These calculated values have been blurred a little, so none is exact.

For the (O_i + V_Si) complex in 4H-CSi (remark: v_Si–O_i(0) can rearrange into a lower defect; v_Si–O_i can rearrange into a lower defect; v_Si can rearrange into a lower defect), the approximate HSE06 association energy (neutral pair from neutral constituents, > 0 is attractive) is about 3.1 eV.
Estimated association energy (Al_Si^{+} + N_O^{5+} ⇌ (Al_Si-N_O)^{6+}, > 0 is attractive) for Al on Si's site next to N on O's site in HfSiO4 (I41/amd) (remark: Al_Si–N_O(+6) has rearranged away from the named sites; Al_Si–N_O(+6) may not be converged; N_O(+5) may not be converged; the host may rearrange around N_O(+5)) (approximate HSE06): about 4.3 eV.
The approximate r2SCAN+rVV10 with HSE06 band edges functional places the Schottky barrier Φp for P4/mmm TiAl(110) on Fm-3m NaF(100) (remark: this method failed a lab check: a barrier's change between two metals on one substrate) at 6.1 eV.
Our approximate r2SCAN+rVV10 estimate of the interfacial work of separation for P63/mmc Tc(0001) on Fm-3m Co2FeAl(111) is 4.81 J/m^2.
Result for the tantalum carbide (100)/1L palladium disulfide junction, approximate r2SCAN+rVV10 level, unrelaxed interfacial cleavage energy: 1.43 J/m^2.
Within approximate r2SCAN+rVV10, the interfacial work of separation for Cmcm Fe3Al2Si4(010) on P4mm BaTiO3(110) (remark: this method failed a lab check: work of separation) comes to about 2.39 J/m^2.
Estimated energy barrier for migration along [0 1 0] for Ag migration by the interstitial mechanism in InGaZnO4 (P2/m, ordered crystalline, charge +2, unpaired electrons: 1) (remark: In r2SCAN a form with the displaced host atom further from the guest, or the host further rearranged, lies up to 0.2 eV below the lowest compact form) (approximate r2SCAN): 0.63 eV.
Q: What is the approximate HSE06+SOC valence band step from the second layer to the first layer for the interface of GaAs0.875P0.125 with In0.5Ga0.5P, pseudomorphic on In0.125Al0.875As(001)? A: about 0.25 eV.
Next is the (C_N + C_N) complex in h-BN, where approximate HSE06 puts the transition level ε(-/2-) measured from the VBM at about 3.80 eV.
Approximate HSE06+SOC change in electron Schottky barrier height for substitutional P on Si site 1 (2 Ge and 2 Si neighbors) in layer 1 of the a-Ti0.33(Si,Ge)0.67/Si0.5Ge0.5 interface (sample 2): -0.14 eV.
With the approximate HSE06 functional, the association energy (neutral pair from neutral constituents, > 0 is attractive) for the (As_C + Al_C) complex in cubic diamond (C) works out to 4.13 eV.
With the approximate r2SCAN+rVV10 functional, the interfacial work of separation for CuAu(101) on PbF2(111) (fluorite structure) (remark: this method failed a lab check: a work of adhesion's change between two substrates) works out to about 1.12 J/m^2.
